compound & method & mass density [g/cm^3] \\
\hline
87SiO2·13TiO2 glass & an ML model of a learned potential & 2.26 \\
Ge12Sb14Se74 glass & an ML model of a learned potential & 4.49 \\
amorphous Si62Al20Sc18 oxynitride with 30% N & an ML model of a learned potential & 2.84 \\
79TiO2·21MgO glass & an ML model of a learned potential & 4.24 \\
Si0.68Sr0.32O0.929N0.5 glass & an ML model of a learned potential & 3.33 \\
Te12S88 glass & an ML model of a learned potential & 2.58 \\
As43Te57 glass & an ML model of a learned potential & 5.42 \\
Ge29Te39S32 glass & an ML model of a learned potential & 4.21 \\
La0.66Si0.34O1.215N0.304 glass & an ML model of a learned potential & 5.33 \\
amorphous Al58As42 oxide & an ML model of a learned potential & 3.30 \\
amorphous Si74Mg26 oxynitride with 34% N & an ML model of a learned potential & 2.68 \\
Al0.54Si0.46O0.92N0.54 glass & an ML model of a learned potential & 2.83 \\